{"formula": "Gd2O2(CN2)", "sg": "P-3m1", "case": "at 300 K", "xc": "ML-DFT (r2SCAN)", "lattice thermal conductivity without isotope scattering [W/mK]": 8}
{"formula": "BeTiTeO6", "sg": "P-31c", "case": "temp. 300 K", "xc": "ML-r2SCAN+U", "lattice thermal conductivity without isotope scattering [W/mK]": 10}
{"formula": "C2H7NO3S", "sg": "P21/c", "xc": "ML-r2SCAN+D4", "mean κ_lat at room temperature with no phonon–isotope scattering (r2SCAN phonon BTE) [W/mK]": 1.9}
{"formula": "LaBiZnO4", "sg": "P212121", "case": "temp. 300 K", "xc": "ML-r2SCAN+rVV10", "lattice thermal conductivity without isotope scattering [W/mK]": 2.0}
{"formula": "AgGaZrO4", "sg": "I-4", "case": "temp. 300 K", "xc": "ML-DFT (r2SCAN)", "lattice thermal conductivity without isotope scattering [W/mK]": 2.0}
{"formula": "CrTiVSe4", "sg": "Cm", "case": "at 300 K", "xc": "ML-DFT (r2SCAN)", "lattice thermal conductivity without isotope scattering [W/mK]": 7}
{"formula": "Na2SiSe3", "sg": "P21/c", "xc": "ML-DFT (r2SCAN)", "mean κ_lat at room temperature with no phonon–isotope scattering (r2SCAN phonon BTE) [W/mK]": 0.6}
{"formula": "KMgAlH6", "sg": "Pnma", "case": "temp. 300 K", "xc": "ML-DFT (r2SCAN)", "lattice thermal conductivity without isotope scattering [W/mK]": 5}
{"formula": "C2Pt2O5", "sg": "P42/m", "case": "temp. 300 K", "xc": "ML-DFT (r2SCAN)", "lattice thermal conductivity without isotope scattering [W/mK]": 12}
{"formula": "Sr3La2(GeO3)5F2", "sg": "C2/m", "case": "at 300 K", "xc": "ML-DFT (r2SCAN)", "lattice thermal conductivity without isotope scattering [W/mK]": 1.7}
{"formula": "NaPaAlV2Se6", "sg": "Amm2", "case": "temp. 300 K", "xc": "ML-r2SCAN+rVV10", "lattice thermal conductivity without isotope scattering [W/mK]": 2.1}
{"formula": "Pb2Bi2O7", "sg": "Fd-3m", "xc": "ML-DFT (r2SCAN)", "mean κ_lat at room temperature with no phonon–isotope scattering (r2SCAN phonon BTE) [W/mK]": 1.6}
{"formula": "Zn7CdSb16", "sg": "Pm", "case": "temp. 300 K", "xc": "ML-DFT (r2SCAN)", "lattice thermal conductivity without isotope scattering [W/mK]": 4}
{"formula": "Ba3SrBe4SiGe3Se16", "sg": "P1", "case": "temp. 300 K", "xc": "ML-r2SCAN+rVV10", "lattice thermal conductivity without isotope scattering [W/mK]": 0.9}
{"formula": "CdBeI4", "sg": "I41cd", "case": "temperature: 300", "xc": "ML-DFT (r2SCAN)", "mean κ_lat at room temperature with no phonon–isotope scattering (r2SCAN phonon BTE) [W/mK]": 0.30}
{"formula": "monoclinic potassium gadolinium tungstate", "case": "temp. 300 K", "xc": "ML-DFT (r2SCAN)", "lattice thermal conductivity without isotope scattering [W/mK]": 2.7}
{"formula": "C3Sn7O20", "sg": "Cmmm", "xc": "ML-DFT (r2SCAN)", "mean κ_lat at room temperature with no phonon–isotope scattering (r2SCAN phonon BTE) [W/mK]": 13}
{"formula": "Al3In2P4O17", "sg": "Cmcm", "case": "temperature: 300", "xc": "ML-DFT (r2SCAN)", "mean κ_lat at room temperature with no phonon–isotope scattering (r2SCAN phonon BTE) [W/mK]": 5}
{"formula": "La2(SiN2)3", "sg": "C2/m", "xc": "ML-DFT (r2SCAN)", "mean κ_lat at room temperature with no phonon–isotope scattering (r2SCAN phonon BTE) [W/mK]": 8}
{"formula": "BaSrTe2", "sg": "R-3m", "case": "temp. 300 K", "xc": "ML-r2SCAN+rVV10", "lattice thermal conductivity without isotope scattering [W/mK]": 6}
{"formula": "GaBeB3O7", "sg": "P-421c", "case": "temperature: 300", "xc": "ML-DFT (r2SCAN)", "mean κ_lat at room temperature with no phonon–isotope scattering (r2SCAN phonon BTE) [W/mK]": 37}
{"formula": "Mo2PtSe3Br", "sg": "P-1", "xc": "ML-r2SCAN+rVV10", "mean κ_lat at room temperature with no phonon–isotope scattering (r2SCAN phonon BTE) [W/mK]": 6}
{"formula": "cesium telluride", "sg": "Pnma", "case": "temp. 300 K", "xc": "ML-r2SCAN+rVV10", "lattice thermal conductivity without isotope scattering [W/mK]": 0.4}
{"formula": "Na3AsOS3", "sg": "Cmc21", "case": "temp. 300 K", "xc": "ML-DFT (r2SCAN)", "lattice thermal conductivity without isotope scattering [W/mK]": 1.0}